Task: estimate the ML-r2SCAN meta-GGA result for triclinic Cu1 Ni3 P6 Sn4 Y4 (space group P1).
Answer: reflectivity at the dip wavelength 45.8 %

Q: What does ML-r2SCAN meta-GGA give for tetragonal Au2 Sr1 Y1 (space group P4/mmm)?
A: The reflectivity at the dip wavelength is 28.5 %.

Q: What does ML-r²SCAN+rVV10 give for rhombohedral In1 Mg1 Pd1 Sr1 (space group R3m)?
A: The reflectivity at the dip wavelength is 32.2 %.

Task: estimate the ML-r2SCAN meta-GGA result for tetragonal In1 Pt4 Sn3 Sr2 (space group P-4m2).
Answer: reflectivity at the dip wavelength 45.5 %

Q: What does ML-r2SCAN meta-GGA give for rhombohedral Ir2 Mg1 O1 Y4 (space group R-3m)?
A: The reflectivity at the dip wavelength is 35.6 %.

Q: What does ML-r2SCAN meta-GGA give for FeSGe (space group P63/mmc)?
A: The reflectivity at the dip wavelength is 43.6 %.

Task: estimate the ML-r2SCAN meta-GGA result for tetragonal Pd2 Sn1 Zr5 (space group I4/mcm).
Answer: reflectivity at the dip wavelength 40.5 %

Q: What does ML-r2SCAN meta-GGA give for tetragonal Ba1 Bi1 P2 Ti4 (space group P4/mmm)?
A: The reflectivity at the dip wavelength is 38.2 %.

Task: estimate the ML-r2SCAN meta-GGA result for tetragonal Ga2 La1 Ru1 Sc1 Ti2 (space group P4/mmm).
Answer: reflectivity at the dip wavelength 48.9 %

Task: estimate the ML-r2SCAN meta-GGA result for tetragonal Ga1 N1 Sc3 (space group P4/mbm).
Answer: reflectivity at the dip wavelength 45.4 %

Task: estimate the ML-r2SCAN meta-GGA result for rhombohedral B3 Hf1 N1 Zr3 (space group R3m).
Answer: reflectivity at the dip wavelength 43.0 %

Task: estimate the ML-r2SCAN meta-GGA result for tetragonal Co1 Cu1 N1 Ni2 (space group P4/mmm).
Answer: reflectivity at the dip wavelength 34.1 %